Estimated by a model fitted to DFT

Crystal & Method & Remark & Work of separation [J/m²] \\
\hline
Pm-3m MgAg(110) on Fm-3m Na2S(111) & ML-predicted r2SCAN+rVV10 & this method failed a lab check: work of separation & 0.41 \\
P6/mmm ZrB2(0001) on R-3m B6As(0001) & ML-predicted r2SCAN+rVV10 & this method failed a lab check: work of separation & 5.35 \\